{"compound": "La15.9W12.6Y3.9O67.6 glass", "method": "ML-r²SCAN+rVV10", "remark": "a learned potential made the glass", "mass density [g/cm3]": 6.35}
{"compound": "Ta23.5Zr4.7Ti1.2O70.6 glass", "method": "ML-r²SCAN+rVV10", "remark": "a learned potential made the glass", "mass density [g/cm3]": 7.17}
{"compound": "amorphous Lu39Ta37Hf24 oxide", "method": "ML-r²SCAN+rVV10", "remark": "a learned potential made the glass", "mass density [g/cm3]": 8.86}
{"compound": "Zn30.2Ge8In6.2O55.6 glass", "method": "ML-r²SCAN+rVV10", "remark": "a learned potential made the glass", "mass density [g/cm3]": 5.55}